According to ML-HSE06 hybrid DFT, Rb3BrO4 (No. 62) has an estimated bandgap of 4.80 eV. At the ML-HSE06 hybrid DFT level, Ru2Pd5In4Sb4 (No. 69) shows an estimated bandgap of 0.00 eV. According to ML-r2SCAN+rVV10, LiBr(110) deposited on KSmS2(0001) (remark: this method failed a lab check) has an ideal work of separation of 0.24 J/m2. According to ML-r2SCAN with HSE06 band edges, a C_O center in TiNb3O6 (No. 148) (remark: further charges may be stable) has a (0/−) acceptor level above the valence band of 0.51 eV. According to ML-r2SCAN with HSE06 band edges, a Cl_S center in CoS (No. 84) (remark: further charges may be stable) has a (+/0) donor level above the valence band of 1.23 eV. According to ML-r2SCAN meta-GGA, Li6NIBr2 (No. 12) has a mean κ_lat at 300 K with no phonon–isotope scattering (r2SCAN phonon BTE) of 1.29 W m-1 K-1. According to ML-r2SCAN meta-GGA, GdNi5Ag4Bi3Au2 (P-1) has a plasma frequency of 3.33 eV. At the ML-r2SCAN with HSE06 band edges level, a Pd_i center in BeCoW2C2N2 (No. 14) (remark: further charges may be stable) shows a (0/−) acceptor level above the valence band of 1.16 eV. At the ML-PBEsol+SOC level, PaCu (No. 149) shows a resistivity ρ at 300 K of 56 uOhm cm. At the ML-r2SCAN meta-GGA level, a (0001)-oriented BaMoO3 surface (No. 166) shows a surface energy σ of 1.12 J/m2. According to ML-r2SCAN meta-GGA, ordered Ti0.5Zr0.5C (No. 166) has a heat of formation of -0.95 eV/atom. According to ML-r2SCAN+rVV10 with HSE06 band edges, the Ce(111)/Si2N2O(110) (sinoite type) interface has an electron Schottky barrier of 3.33 eV. At the ML-r2SCAN meta-GGA level, BaBeGeO4 (No. 14) shows an ion-clamped dielectric constant of 3.12. At the ML-r2SCAN meta-GGA level, Y2ScTa13Ga4 (No. 150) shows a heat of formation of -0.14 eV/atom. According to ML-r2SCAN meta-GGA, a (02-21)-oriented LuB surface (No. 166) has a workfunction of 3.09 eV. According to ML-r2SCAN+rVV10, K6OBr4 (No. 167) (at a temperature of 300 K) has a lattice thermal conductivity κl in the absence of isotopic disorder of 0.61 W m-1 K-1.